Learned estimates of DFT results for known or invented materials.

Calculations on BAs(110) (F-43m) deposited on MoO3(100) (Pnma) with ML-r2SCAN+rVV10 with HSE06 band edges yield a valence band offset of BAs with respect to MoO3 of 2.53 eV.